# Surrogate-model predictions for real and hypothetical materials

compound; method; remark; predicted optical band gap (Tauc) [eV]
a-Hf-Ti-Al-O-N (cation ratio Hf:Ti:Al = 65:29:6, N/(N+O) = 0.36); ML-r²SCAN with HSE06's shift; "a learned potential made the glass; this method failed a lab check"; 3.25